Surrogate-model predictions

* HfZrO4 (Pc), single Y atom replacing Zr as a nearest neighbour of the Sc-on-Hf substitution, an ordered alloy: ML-HSE06 (remark: shallow levels aren't counted) position of the 0/-2 level above the VBM 1.15 eV
* alpha-quartz SiO2 (P3221), nearest-neighbor pair of a hydrogen atom at an interstitial site and beryllium in place of one silicon atom: ML-HSE06 binding energy evaluated at the valence band's top 0.94 eV